Surrogate-model predictions

compound	space group	system	method	remark	result
wurtzite AlN	P63mc	Te on N's site next to Ti on Al's site	ML-estimated HSE06	shallow levels aren't counted	+2/+1 thermodynamic level (from VBM) 2.77 eV
monoclinic HfO2	P21/c	In_Hf-La_Hf pair	ML-HSE06	shallow levels aren't counted	transition level above valence band (+1/0) 0.35 eV
bixbyite Y2O3	-	Ni_Y-H_i complex	surrogate HSE06	shallow levels aren't counted	E(+1/0) − E_VBM 1.15 eV
wurtzite ZnO	-	interstitial hydrogen beside a Fe_Zn substitution	estimated HSE06	shallow levels aren't counted	transition level above valence band (+2/+1) 1.03 eV
monoclinic ZrO2	-	N_i interstitial beside Nb at a Zr site	surrogate HSE06	shallow levels aren't counted	E(-2/-3) − E_VBM 4.93 eV
α-quartz SiO2	-	S-on-O substitution with one Fe atom in an interstitial position as its nearest neighbour	ML-predicted HSE06	shallow levels aren't counted	thermodynamic charge transition level (0/-1) from the valence band 7.43 eV
silicon	-	nearest-neighbor pair of Se substituting for Si and substitutional Pd on the Si sublattice	estimated HSE06	shallow levels aren't counted	transition level above valence band (+1/0) 0.71 eV
β-Si3N4	-	one Li atom in place of a host Si atom adjacent to the Na interstitial	estimated HSE06	shallow levels aren't counted	-1/-2 ionization level above the VBM 1.68 eV
molybdenite (MoS2)	P63/mmc	Ag on Mo's site next to P on S's site	ML-estimated HSE06	shallow levels aren't counted	transition level above valence band (-1/-2) 0.83 eV
zinc-blende GaAs	F-43m	substitutional Ge on the Ga site as a nearest neighbour of the Te-on-As substitution	ML-predicted HSE06	shallow levels aren't counted	(+2/0) level measured from the valence band maximum 1.16 eV
2H-WSe2	P63/mmc	single Si atom replacing W and Si on the W sublattice side by side	ML-HSE06	shallow levels aren't counted	energy of the 0/-1 transition above the valence band top 0.3 eV
alpha-Al2O3	R-3c	B_Al-Se_O complex	ML-HSE06	shallow levels aren't counted	transition level above valence band (+3/+2) 0.75 eV
4H-SiC	-	Cu_i-N_i pair	estimated HSE06	shallow levels aren't counted	transition level above valence band (+1/0) 1.13 eV
BN	F-43m	single Li interstitial next to a single Be interstitial	estimated HSE06	shallow levels aren't counted	ε(+1/0) − E_V 5.47 eV
rutile SnO2	-	Y occupying one Sn site in the first coordination shell of a single Al atom replacing Sn	surrogate HSE06	shallow levels aren't counted	0/-1 level relative to the VBM 1.1 eV
MgO	Fm-3m	one Li atom in place of a host Mg atom with interstitial Mn as its nearest neighbour	ML-estimated HSE06	shallow levels aren't counted	+3/+2 level relative to the VBM 1.3 eV
anatase TiO2	I41/amd	Y substituting for Ti as a nearest neighbour of the Na_Ti substitutional defect	ML-HSE06	shallow levels aren't counted	transition level for -1/-2 relative to the VBM 1.28 eV
ZB InP	-	Ga-on-P substitution and substitutional Be on the In site side by side	ML-estimated HSE06	shallow levels aren't counted	thermodynamic charge transition level (+1/0) from the valence band 0.46 eV
zinc-blende BAs	-	C substituting for B paired with an extra, interstitial Cl atom	surrogate HSE06	shallow levels aren't counted	ε(+2/+1) − E_V 0.25 eV
ZrSiO4	I41/amd	Zn on the Zr sublattice as a nearest neighbour of one Ba atom in place of a host Zr atom	surrogate HSE06	shallow levels aren't counted	ε(-1/-2) referenced to the valence band edge 1.28 eV
hexagonal La2O3	P-3m1	nearest-neighbor pair of potassium in place of one lanthanum atom and hafnium substituting for lanthanum	ML-estimated HSE06	shallow levels aren't counted	thermodynamic -2/-3 level above the valence band 5.11 eV
bixbyite In2O3	-	first-neighbour pair formed by one Be atom in an interstitial position and a single In vacancy	ML-estimated HSE06	shallow levels aren't counted	E(+2/0) − E_VBM 1.13 eV
hafnon (HfSiO4)	-	Na substituting for Hf paired with interstitial Na at nearest-neighbour distance	surrogate HSE06	shallow levels aren't counted	+1/0 level, VBM-referenced 0.34 eV
InGaZnO4	P2/m	one Ba atom in place of a host Zn atom as a nearest neighbour of the Ga monovacancy, an ordered alloy	ML-predicted HSE06	shallow levels aren't counted	transition level for 0/-3 relative to the VBM 1.91 eV
SiGe, ordered as zinc blende (the real alloy is random)	-	Ru on Si's site next to interstitial F	estimated HSE06	shallow levels aren't counted	E(0/-1) − E_VBM 0.75 eV
Cu2O	Pn-3m	N_O substitutional defect as a nearest neighbour of an extra Be atom between lattice sites	surrogate HSE06	shallow levels aren't counted	(+1/0) level measured from the valence band maximum 1.79 eV
Si2N2O	Cmc21	sulfur in place of one oxygen atom beside a calcium atom occupying a silicon site	surrogate HSE06	shallow levels aren't counted	thermodynamic +2/+1 level above the valence band 1.15 eV
beta-Ga2O3	-	Re occupying one Ga site directly beside a single Sb atom replacing Ga	ML-HSE06	shallow levels aren't counted	transition level for +1/0 relative to the VBM 3.55 eV
germanium	-	first-neighbour pair formed by a single Li interstitial and Ag on the Ge sublattice	ML-predicted HSE06	shallow levels aren't counted	thermodynamic 0/-1 level above the valence band 0.31 eV
wurtzite GaN	-	Cl on the N site beside B on the Ga site	surrogate HSE06	shallow levels aren't counted	thermodynamic +2/0 level above the valence band 2.94 eV
tetragonal GeO2	-	Mg_Ge-Be_i complex	ML-predicted HSE06	shallow levels aren't counted	+1/0 level relative to the VBM 0.42 eV
zinc-blende GaP	-	Mo substituting for Ga adjacent to interstitial F	estimated HSE06	shallow levels aren't counted	ε(0/-1) referenced to the valence band edge 1.54 eV